Surrogate-model predictions

P4/mmm TaRu(110) on P63mc CdS(10-10) by ML-predicted r2SCAN+rVV10 (remark: this method failed a lab check: work of separation) => work of separation 2 J/m²
cubic LuRh₂(111)/cubic PdCu₃(100) by ML-predicted r2SCAN+rVV10 => work of separation 3.7 J/m²
trigonal Ta₂N(112̄1̄)/tetragonal CaGeN₂(101) by ML-predicted r2SCAN+rVV10 (remark: this method failed a lab check: work of separation) => work of separation 2.5 J/m²
tetragonal CoPt(101)/cubic Cr(110) by ML-predicted r2SCAN+rVV10 => work of separation 5.19 J/m²